# Neural-network predictions

Within ML-r2SCAN+rVV10 with HSE06 band edges, the hexagonal MgTe (11-20)/monoclinic Sc2Si2O7 (110) interface is found to have a valence offset (film less substrate) of 3.40 eV.

Within ML-r2SCAN, Se-doped Ti at 800 K is found to have a free energy of segregation to grain boundaries of -0.57 eV.

amorphous Si74Ti26 oxide was studied in an ML model of a learned potential, where its density equals 2.46 g/cm³.

Within ML-r2SCAN+rVV10, RbZrZnSnAtRu (P-1) is found to have an energy of formation of -0.46 eV/atom.

a film of PdGa on GaP (110) was studied in ML-r2SCAN, where its interface energy equals 1.11 J/m².

Within ML-r2SCAN with HSE06 band edges, Li_i in Li4P2S7 (No. 15) (at the defect's most favorable μ limit) (remark: further charges may be stable) is found to have a formation energy with Fermi level in mid gap of 0.87 eV.

CsK2AcI6 (No. 146) was studied in ML-HSE06, where its predicted band gap equals 4.94 eV.

Ca4Cd2CoP5O20 (No. 146) was studied in ML-r2SCAN+U and HSE06, where its static permittivity equals 11.5.

Vac_N in Ba24Ir8S21N24O3 (No. 1) was studied in ML-HSE06 (remark: further charges may be stable), where its transition level above valence band (+1/0) equals 0.63 eV.

Within ML-r2SCAN with HSE06's shift, amorphous B2O3–SiO2 (88.7 mol% B2O3, 11.3 mol% SiO2) (remark: a learned potential made the glass; this method failed a lab check) is found to have a predicted Tauc gap of 8.05 eV.

Within ML-r2SCAN, SrCa3Zn2Ag3 (No. 38) is found to have a plasma frequency of 4.14 eV.

Within ML-r2SCAN, SrMgAsH (No. 129) is found to have a shear modulus of 31.7 GPa.

HfGe8Si3Se24 (No. 1) was studied in ML-r2SCAN+rVV10, where its shear modulus equals 14.7 GPa.

Within ML-r2SCAN, Sr2SiTe2S2 (Ama2) is found to have a mean lattice thermal conductivity with one isotope of each element at 300 K by the Boltzmann equation in r2SCAN of 0.91 W/(m K).

Within ML-r2SCAN, InNbF6 (Fm-3m) is found to have a hole mass of 1.25 m_e.

In0.5Al0.1875Ga0.3125As/MgTe0.125Se0.875 on a (001) GaAs substrate was studied in ML-HSE06 with spin–orbit coupling (remark: this method failed a lab check), where its electron barrier from the first layer into the second equals 0.55 eV.

monolayer WSe2 contacted by Ru (0001) was studied in ML-r2SCAN+rVV10 with HSE06 band edges (remark: this method failed a lab check), where its electron barrier equals 0.84 eV.

Within ML-GW (G0W0@HSE06), AgHg2GaS4 (No. 121) is found to have a predicted band gap of 1.41 eV.

Within ML-r2SCAN+rVV10, KMgPaRu2S8 (No. 10) is found to have an energy of formation of -1.16 eV/atom.

BaLa2Te4 (No. 122) was studied in ML-r2SCAN and r2SCAN+rVV10, where its static permittivity equals 19.9.

Within ML-r2SCAN, Ti4MnGa3 (No. 123) is found to have an energy of formation of -0.38 eV/atom.

the half-Heusler HoNiSb (110)/α-SrTa2O6 (100) interface was studied in ML-r2SCAN+rVV10 with HSE06 band edges (remark: 4f levels left out), where its valence offset (film less substrate) equals 4.65 eV.

Within ML-r2SCAN, CaSiP2 (No. 43) is found to have an electronic permittivity by r2SCAN of 8.7.

Within ML-r2SCAN, SrCu4O3 (No. 82) (300 K) is found to have an isotopically pure lattice thermal conductivity of 1.35 W/(m K).